Zr3AlC2 (No. 194) by ML-r²SCAN, quasi-harmonic to first order => mean linear thermal expansion coefficient at 300 K from r2SCAN 6.6 10⁻⁶/K
Nd2HfZr15Nb2O40 (R-3m) by ML-r²SCAN, quasi-harmonic to first order => mean linear thermal expansion coefficient at 300 K from r2SCAN 9.0 10⁻⁶/K